the InAs1−xPx (x = 0.5625)/In0.3125Al0.125Ga0.5625As0.25Sb0.75 heterojunction on a (110) GaSb substrate was studied in ML-HSE06 + SOC (remark: this method failed a lab check), where its valence band lineup (InAs0.4375P0.5625 measured from In0.3125Al0.125Ga0.5625As0.25Sb0.75) equals -0.6 eV.
Within ML-HSE06 + SOC, the GaAs1−xPx (x = 0.0625)/In0.0625Al0.875Ga0.0625As heterojunction on a (001) GaSb substrate (remark: this method failed a lab check) is found to have a valence band lineup (GaAs0.9375P0.0625 measured from In0.0625Al0.875Ga0.0625As) of 0.5 eV.
the GaAs1−xSbx (x = 0.9375)/InP heterojunction on a (001) InAs0.1875P0.8125 substrate was studied in ML-HSE06 + SOC (remark: this method failed a lab check), where its valence band lineup (GaAs0.0625Sb0.9375 measured from InP) equals 1.2 eV.
Within ML-HSE06 + SOC, the Si1−xSnx (x = 0.03125)/Zn0.125Mg0.875S0.875Se0.125 heterojunction on a (001) Si0.6875Ge0.3125 substrate (remark: this method failed a lab check) is found to have a valence band lineup (Si0.96875Sn0.03125 measured from Zn0.125Mg0.875S0.875Se0.125) of 2.0 eV.
the GaAs/InxAl1−xP (x = 0.0625) heterojunction on a (110) AlAs substrate was studied in ML-HSE06 + SOC (remark: this method failed a lab check), where its valence band lineup (GaAs measured from In0.0625Al0.9375P) equals 0.9 eV.
the AlxGa1−xSb (x = 0.25)/InAs0.3125P0.4375Sb0.25 heterojunction on a (110) GaSb substrate was studied in ML-HSE06 + SOC (remark: this method failed a lab check), where its valence band lineup (Al0.25Ga0.75Sb measured from InAs0.3125P0.4375Sb0.25) equals 0.4 eV.
Al0.875Ga0.125Sb/ZnTe on GaSb(110) was studied in ML-HSE06 + SOC (remark: this method failed a lab check), where its valence band lineup (Al0.875Ga0.125Sb measured from ZnTe) equals 0.5 eV.
Within ML-HSE06 + SOC, the In0.25Ga0.75As0.1875Sb0.8125/In0.9375Al0.0625As0.8125Sb0.1875 heterojunction on a (001) GaSb substrate (remark: this method failed a lab check) is found to have a valence band lineup (In0.25Ga0.75As0.1875Sb0.8125 measured from In0.9375Al0.0625As0.8125Sb0.1875) of 0.4 eV.
CdTe/MgSe0.0625Te0.9375 on InP(001) was studied in ML-HSE06 + SOC (remark: this method failed a lab check), where its valence band lineup (CdTe measured from MgSe0.0625Te0.9375) equals 0.8 eV.
the AlxGa1−xAs (x = 0.4375)/In0.125Al0.875As0.125P0.875 heterojunction on a (110) GaAs substrate was studied in ML-HSE06 + SOC (remark: this method failed a lab check), where its valence band lineup (Al0.4375Ga0.5625As measured from In0.125Al0.875As0.125P0.875) equals 0.6 eV.
Within ML-HSE06 + SOC, AlP0.25Sb0.75/In0.875Al0.125As0.625P0.375 on InP(001) (remark: this method failed a lab check) is found to have a valence band lineup (AlP0.25Sb0.75 measured from In0.875Al0.125As0.625P0.375) of 0.4 eV.
Within ML-HSE06 + SOC, AlP/In0.625Al0.375As0.125P0.875 on AlP0.875Sb0.125(110) (remark: this method failed a lab check) is found to have a valence band lineup (AlP measured from In0.625Al0.375As0.125P0.875) of -0.6 eV.
the AlxGa1−xP (x = 0.1875)/GaAs1−xPx (x = 0.0625) heterojunction on a (001) GaAs0.375P0.625 substrate was studied in ML-HSE06 + SOC (remark: this method failed a lab check), where its valence band lineup (Al0.1875Ga0.8125P measured from GaAs0.9375P0.0625) equals -0.7 eV.
the InxGa1−xAs (x = 0.4375)/In0.6875Al0.3125As0.125P0.875 heterojunction on a (001) In0.75Al0.25As substrate was studied in ML-HSE06 + SOC (remark: this method failed a lab check), where its valence band lineup (In0.4375Ga0.5625As measured from In0.6875Al0.3125As0.125P0.875) equals 0.4 eV.
the Si1−xGex (x = 0.6875)/Ge heterojunction on a (110) GaAs substrate was studied in ML-HSE06 + SOC (remark: this method failed a lab check), where its valence band lineup (Si0.3125Ge0.6875 measured from Ge) equals -0.2 eV.
InP/ZnSe0.6875Te0.3125 on InP(001) was studied in ML-HSE06 + SOC (remark: this method failed a lab check), where its valence band lineup (InP measured from ZnSe0.6875Te0.3125) equals -0.1 eV.
Within ML-HSE06 + SOC, the InAs1−xPx (x = 0.4375)/MgS0.25Se0.4375Te0.3125 heterojunction on a (001) In0.75Al0.25As substrate (remark: this method failed a lab check) is found to have a valence band lineup (InAs0.5625P0.4375 measured from MgS0.25Se0.4375Te0.3125) of 0.9 eV.
Si0.09375Ge0.8125Sn0.09375/Al0.75Ga0.25As on Si0.25Ge0.75(001) was studied in ML-HSE06 + SOC (remark: this method failed a lab check), where its valence band lineup (Si0.09375Ge0.8125Sn0.09375 measured from Al0.75Ga0.25As) equals 1.2 eV.
the Ge1−xSnx (x = 0.125)/Si1−xGex (x = 0.25) heterojunction on a (001) Si0.25Ge0.75 substrate was studied in ML-HSE06 + SOC (remark: this method failed a lab check), where its valence band lineup (Ge0.875Sn0.125 measured from Si0.75Ge0.25) equals 0.8 eV.
the InxGa1−xAs (x = 0.125)/Al0.8125Ga0.1875As0.375P0.625 heterojunction on a (001) AlAs0.4375P0.5625 substrate was studied in ML-HSE06 + SOC (remark: this method failed a lab check), where its valence band lineup (In0.125Ga0.875As measured from Al0.8125Ga0.1875As0.375P0.625) equals 0.9 eV.
Within ML-HSE06 + SOC, MgS0.8125Te0.1875/CdS on InAs(001) (remark: this method failed a lab check) is found to have a valence band lineup (MgS0.8125Te0.1875 measured from CdS) of 0.2 eV.
Within ML-HSE06 + SOC, the Al0.25Ga0.75As0.4375P0.5625/AlxGa1−xP (x = 0.375) heterojunction on a (001) GaAs substrate (remark: this method failed a lab check) is found to have a valence band lineup (Al0.25Ga0.75As0.4375P0.5625 measured from Al0.375Ga0.625P) of 0.2 eV.
Within ML-HSE06 + SOC, the Ge/Si1−xGex (x = 0.125) heterojunction on a (001) InP substrate (remark: this method failed a lab check) is found to have a valence band lineup (Ge measured from Si0.875Ge0.125) of 0.5 eV.
Within ML-HSE06 + SOC, the In0.0625Al0.25Ga0.6875As/AlAs1−xPx (x = 0.1875) heterojunction on a (001) GaP substrate (remark: this method failed a lab check) is found to have a valence band lineup (In0.0625Al0.25Ga0.6875As measured from AlAs0.8125P0.1875) of 0.6 eV.